Estimated by a model fitted to DFT

When one Cr atom in an interstitial position adjacent to the Bi-on-Ge substitution in diamond-cubic Ge (space group Fd-3m) is calculated with ML-predicted HSE06, the stabilization energy of the pair in Bi_Ge(+1) + Cr_i(0) → Bi_Ge–Cr_i(+1) is 0.21 eV.

We ran ML-predicted HSE06 on the Mg_Si-Be_i pair in α-quartz SiO2 (space group P3221) (remark: shallow levels aren't counted) and found that its +1/0 level below the conduction band minimum is 5.06 eV.

When a Mo atom occupying a Zn site next to a Cu atom at an interstitial site in cubic ZnSe is calculated with ML-estimated HSE06 (remark: shallow levels aren't counted), the transition level for +1/0 relative to the VBM is 1.9 eV.

When As on Al's site next to P on O's site in alpha-Al2O3 (space group R-3c) is calculated with ML-predicted HSE06 (remark: shallow levels aren't counted), the ε(+5/+4) − E_V is 1.17 eV.

We ran ML-HSE06 on C on Si's site next to Cd on Si's site in beta-Si3N4 (space group P63/m) (remark: shallow levels aren't counted) and found that its transition level above valence band (-2/-4) is 5.07 eV.

When the Zr vacancy next to a Mn atom at an interstitial site in HfZrO4 (space group Pc) (an ordered alloy) is calculated with surrogate HSE06, the binding energy of the complex formed via v_Zr(-4) + Mn_i(0) → v_Zr–Mn_i(-4) is 1.39 eV.

When the 1NN complex of the Mo-on-S substitution with an interstitial H atom in bulk 2H-MoS2 is calculated with estimated HSE06, the binding energy (positive if they attract) (Mo_S(0) + H_i(+1) → Mo_S–H_i(+1)) is 0.4 eV.

When a silicon atom occupying a germanium site beside a C_O substitution in rutile GeO2 is calculated with ML-estimated HSE06, the binding energy of the pair in charge state +6 is 0.42 eV.